Estimates for ideal, clean interfaces

Task: estimate the estimated r2SCAN+rVV10 result for Nb₂AlC(0001) (P6₃/mmc) grown on Co₂FeAl(100) (Fm3̄m).
Answer: work of separation 5.04 J/m²